Estimates, from a fitted model

Columns: ML-estimated bandgap [electron volts]; ML-estimated high-frequency relative permittivity; ML-estimated formation enthalpy [eV/atom]
Cd3.2AlSn1.8O7, 2.6 4.4 -1.79
TiNaLaO$_{4}$, 4.1 4.2 -3.26
SrCrAsO$_{4}$, 2.4 3.6 -2.37
Ag$_{3}$Ga$_{3}$S$_{8}$Si, 2.9 5.6 -0.70
Si$_{0.95}$Pd$_{0.05}$C, 2.4 7.0 -0.31
CeMg$_{2}$H$_{7}$Pd, 1.4 5.7 -0.47
NaTbCd$_{4}$Te$_{5}$S, 1.6 7.1 -0.83
LiNdSe$_{2}$, 2.4 6.1 -1.89
Sn0.56Ge0.44Se, 1.0 14 -0.39
CeGaS$_{3}$, 2.0 6.1 -1.71
Ni1.95Zn0.05CoTaO6, 2.6 5.0 -1.95
LaFeAs0.95V0.05O, 0.31 11 -1.98
CaNd12O19 (space group P63/mmc), 5.1 4.2 -3.69
Si3.84Ge0.16C (space group R-3m), 1.1 10 0.02
CdAg$_{2}$GeTe$_{4}$, 0.73 11 -0.19
HfSe0.25S1.75 (space group P-3m1), 1.7 7.2 -1.74